Compound & Space group & System & Functional & Adsorption energy of O by r2SCAN [eV] \\
\hline
Ba$_3$GaIrO$_4$Sn & P$\bar{3}$m1 & (10$\bar{1}$4) surface plane & ML-r2SCAN meta-GGA & -0.35 \\